Surrogate-model predictions

With ML-estimated r2SCAN+rVV10, we obtain for P63/mmc Ru(10-10) on P-4m2 HgCdTe2(100) [zincblende (110)] (remark: this method failed a lab check: work of separation) a separation work of 2.19 J m⁻².

With ML-estimated r2SCAN+rVV10, we obtain for cubic zinc sulfide (110)/titanium dioxide (101) [I41/amd] a separation work of 0.96 J m⁻².

With ML-estimated r2SCAN+rVV10, we obtain for cubic cobalt monosilicide (100)/hexagonal vanadium diboride (10-12) a separation work of 4.05 J m⁻².

Calculations on tetragonal NiSi3P4(102)/tetragonal hafnium oxide (100) with ML-estimated r2SCAN+rVV10 yield a separation work of 1.73 J m⁻².

Calculations on tetragonal scandium vanadate (101)/cubic zinc sulfide (110) with ML-estimated r2SCAN+rVV10 yield a separation work of 0.63 J m⁻².

Calculations on cubic LaRh2(111)/tetragonal magnesium hydride (101) with ML-estimated r2SCAN+rVV10 (remark: this method failed a lab check: work of separation) yield a separation work of 1.79 J m⁻².

With ML-estimated r2SCAN+rVV10, we obtain for trigonal platinum diselenide (0001)/cubic barium sulfide (100) (remark: this method failed a lab check: work of separation) a separation work of 0.45 J m⁻².

With ML-estimated r2SCAN+rVV10, we obtain for cubic YRh2(110)/hexagonal zirconium diboride (10-11) a separation work of 3.99 J m⁻².

With ML-estimated r2SCAN+rVV10, we obtain for tetragonal Zr5Te4(110)/cubic thorium(100) a separation work of 1.55 J m⁻².

With ML-estimated r2SCAN+rVV10, we obtain for tetragonal indium bismuthide (001)/cubic FeNi3(110) a separation work of 1.91 J m⁻².

Calculations on trigonal Ni2In3(10-10)/cubic lead sulfide (100) with ML-estimated r2SCAN+rVV10 (remark: this method failed a lab check: work of separation) yield a separation work of 1.11 J m⁻².

With ML-estimated r2SCAN+rVV10, we obtain for tetragonal pentatungsten trisilicide (100)/cubic cobalt(111) a separation work of 2.99 J m⁻².